Learned estimates of DFT results for materials that may not exist:

With ML-HSE06, we obtain for oxygen-site tin (Sn_O) in rhombohedral Sr7Zr(BO3)6 (space group No. 148) (remark: further charges may be stable) a (+/0) donor level above the valence band of 3.24 eV. With ML-r2SCAN+rVV10 with HSE06 band edges, we obtain for antimony-site hydrogen (H_Sb) in tetragonal Ba2GeSb4S10 (space group No. 135) (remark: further charges may be stable) a (+/0) donor level above the valence band of 0.53 eV. Calculations on a titanium vacancy (V_Ti) in monoclinic Ti2CoIrAl2 (space group No. 6) with ML-r2SCAN with HSE06 band edges (remark: further charges may be stable) yield a (+/0) donor level above the valence band of 0.31 eV. With ML-DD-RSH-CAM, we obtain for the hydrogen interstitial (H_i) in rhombohedral ScMoN3 (space group No. 161) (remark: further charges may be stable) a (+/0) donor level above the valence band of 2.24 eV. Calculations on fluorine-site oxygen (O_F) in monoclinic MgAlF5 (space group No. 15) with ML-r2SCAN with HSE06 band edges (remark: further charges may be stable) yield a (+/0) donor level above the valence band of 1.44 eV. With ML-HSE06, we obtain for Sr on Ba's site in Ba4Bi2O (space group I4mm) (remark: further charges may be stable) a (+/0) donor level above the valence band of 0.01 eV. With ML-DD-RSH-CAM, we obtain for antimony-site tin (Sn_Sb) in triclinic CsSbH2Cl8 (space group No. 2) (remark: further charges may be stable) a (+/0) donor level above the valence band of 1.97 eV. With ML-HSE06, we obtain for the hydrogen interstitial (H_i) in hexagonal WTe2 (space group No. 194) (remark: further charges may be stable) a (+/0) donor level above the valence band of 1.00 eV. Calculations on selenium-site fluorine (F_Se) in tetragonal Cd4SnSe5 (space group No. 90) with ML-HSE06 (remark: further charges may be stable) yield a (+/0) donor level above the valence band of 1.05 eV. With ML-r2SCAN with HSE06 band edges, we obtain for O vacancy in BaCa3AlNO4 (space group P-1) (remark: further charges may be stable) a (+/0) donor level above the valence band of 1.98 eV. Calculations on interstitial H in Mg2Ge (space group Fm-3m) with ML-r2SCAN with HSE06 band edges (remark: further charges may be stable) yield a (+/0) donor level above the valence band of 0.36 eV. With ML-r2SCAN+rVV10 with HSE06 band edges, we obtain for an aluminum vacancy (V_Al) in tetragonal LiAl2AgHg4Se8 (space group No. 121) (remark: further charges may be stable) a (+/0) donor level above the valence band of 0.68 eV. With ML-r2SCAN with HSE06 band edges, we obtain for beryllium-site vanadium in monoclinic Be3TeS2 (space group No. 9) (remark: further charges may be stable) a (+/0) donor level above the valence band of 1.31 eV. With ML-HSE06, we obtain for calcium-site thulium (Tm_Ca) in rhombohedral CaAl2O(BO3)2 (space group No. 167) (remark: further charges may be stable; 4f levels left out) a (+/0) donor level above the valence band of 5.98 eV. With ML-HSE06, we obtain for nitrogen-site oxygen (O_N) in tetragonal MgGa2SiN4 (space group No. 121) (remark: further charges may be stable) a (+/0) donor level above the valence band of 4.09 eV. With ML-r2SCAN+rVV10 with HSE06 band edges, we obtain for indium-site tin (Sn_In) in monoclinic AgInTeS (space group No. 9) (remark: further charges may be stable) a (+/0) donor level above the valence band of 1.07 eV. With ML-r2SCAN with HSE06 band edges, we obtain for scandium-site manganese (Mn_Sc) in tetragonal ScVO4 (space group No. 88) (remark: further charges may be stable) a (+/0) donor level above the valence band of 1.33 eV. With ML-r2SCAN with HSE06 band edges, we obtain for F on Se's site in BaTl2Zn3Se5 (space group P-1) (remark: further charges may be stable) a (+/0) donor level above the valence band of 1.69 eV. Calculations on cadmium-site indium (In_Cd) in tetragonal CdGeN2 (space group No. 122) with ML-HSE06 (remark: further charges may be stable) yield a (+/0) donor level above the valence band of 2.00 eV. Calculations on Fe on In's site in AgIn5S8 (space group F-43m) with ML-r2SCAN with HSE06 band edges (remark: further charges may be stable) yield a (+/0) donor level above the valence band of 0.50 eV. Calculations on a sulfur vacancy (V_S) in monoclinic Cs2Ga2TeS3 (space group No. 8) with ML-HSE06 (remark: further charges may be stable) yield a (+/0) donor level above the valence band of 1.02 eV. With ML-r2SCAN with HSE06 band edges, we obtain for F on O's site in MgO2 (space group C2/c) (remark: further charges may be stable) a (+/0) donor level above the valence band of 1.20 eV. With ML-HSE06, we obtain for Mn on Sc's site in Sc6WO12 (space group R-3) (remark: further charges may be stable) a (+/0) donor level above the valence band of 1.65 eV. Calculations on Mn on Y's site in Y3GaS6 (space group Cmc21) with ML-DD-RSH-CAM (remark: further charges may be stable) yield a (+/0) donor level above the valence band of 0.30 eV.